Estimates, from a fitted model

For each compound: ML-estimated thermal conductivity [W/(m K)]; ML-estimated volume per atom [Å³ per atom]
Ba0.23Sr0.77SnO3 3.17, 13.31
Cu3NbO3.32Se0.68 1.40, 14.12
NaIn2F7 2.40, 13.60
AgCrZnS3 0.69, 18.44
NdAgGe 1.95, 21.8
HgSr2Se3 0.72, 28.6
CeBr2.97Cl0.03 0.79, 30.8
Co2CsBr5 0.77, 30.2
Rb0.93Co1.11V0.89F6 1.77, 14.39
TmLaLiNaO4 1.97, 13.74
orthorhombic ZrRuV (Pnma) 15.6, 16.47
CeZrCl7 0.95, 28.4
Cd2Si (Fm-3m) 10.5, 21.9
orthorhombic SnSr2Se4 (Pnma) 0.96, 30.5
Ba0.15Mg0.85GeN2Yb0.02O0.03 9.1, 12.52
CoScSb 4.63, 18.05
orthorhombic LaSbTe3 (Pnma) 0.64, 32.5
W2Sr2KF13 1.38, 16.07
NaGd0.8Bi0.2W2O8 2.53, 12.96
Er3Al7Sb6As4 2.70, 25.6
CuCo0.4Ge1.6S4 1.66, 20.2
Pb3Al2Cu3O12 3.69, 11.30
BiVSc 5.6, 21.2
Sr0.96Mg0.04Te 3.73, 36.2